Values estimated by a neural network for materials that may not exist (not first-principles results):

crystal  method  remark  barrier height for holes going from the first layer to the second layer [eV]
β-Al₀.₂₅In₀.₂₅Ga₁.₅O₃/β-Ga₁.₅Al₀.₅O₃ heterojunction, (001) orientation, at the in-plane lattice constant of β-Al₁.₅Ga₀.₅O₃  an ML model of a dielectric-dependent hybrid+SOC  this method failed a lab check  0.1
SrZrO₃/Ba₀.₅Sr₀.₅Hf₀.₂₅Ti₀.₇₅O₃ heterojunction, (001) orientation, at the in-plane lattice constant of BaTiO₃  an ML model of a dielectric-dependent hybrid+SOC  this method failed a lab check  -0.6
Sr0.5Pb0.5Zr0.25Ge0.75O3/SrTiO3 on NaTa0.25Sb0.75O3(001)  an ML model of a dielectric-dependent hybrid+SOC  this method failed a lab check  0.6
SrHf₀.₅Zr₀.₅O₃/Pb₀.₅Sr₀.₅HfO₃ heterojunction, (001) orientation, at the in-plane lattice constant of SrTiO₃  an ML model of a dielectric-dependent hybrid+SOC  this method failed a lab check  -1.2
LaY₀.₅Al₀.₅O₃/SrZrO₃ heterojunction, (001) orientation, at the in-plane lattice constant of Ba₀.₅Sr₀.₅Zr₀.₇₅Sn₀.₂₅O₃  an ML model of a dielectric-dependent hybrid+SOC  this method failed a lab check  0.5
β-Ga₁.₂₅Al₀.₇₅O₃/β-Ga₀.₇₅Al₁.₂₅O₃ heterojunction, (2̄01) orientation, at the in-plane lattice constant of β-Al₀.₅Ga₁.₅O₃  an ML model of a dielectric-dependent hybrid+SOC  this method failed a lab check  0.2
β-In₀.₅Al₀.₅GaO₃/β-Ga₁.₅Al₀.₅O₃ heterojunction, (2̄01) orientation, at the in-plane lattice constant of β-Al₁.₅In₀.₅O₃  an ML model of a dielectric-dependent hybrid+SOC  this method failed a lab check  0.4
β-Ga₁.₅In₀.₅O₃/β-AlGaO₃ heterojunction, (2̄01) orientation, at the in-plane lattice constant of β-Ga₂O₃  an ML model of a dielectric-dependent hybrid+SOC  this method failed a lab check  0.5
β-AlIn0.25Ga0.75O3/β-Al0.5In0.25Sc1.25O3 on β-Al0.25Ga1.75O3(−201)  an ML model of a dielectric-dependent hybrid+SOC  this method failed a lab check  -0.1
KNbO₃/AgSbO₃ heterojunction, (001) orientation, at the in-plane lattice constant of Ba₀.₅Sr₀.₅TiO₃  an ML model of a dielectric-dependent hybrid+SOC  this method failed a lab check  -0.6
PbGe₀.₇₅Zr₀.₂₅O₃/Na₀.₅K₀.₅TaO₃ heterojunction, (001) orientation, at the in-plane lattice constant of Ba₀.₅Pb₀.₅Zr₀.₅Ge₀.₅O₃  an ML model of a dielectric-dependent hybrid+SOC  this method failed a lab check  0.7
NaNbO₃/Ag₀.₅K₀.₅NbO₃ heterojunction, (001) orientation, at the in-plane lattice constant of KTaO₃  an ML model of a dielectric-dependent hybrid+SOC  this method failed a lab check  -0.3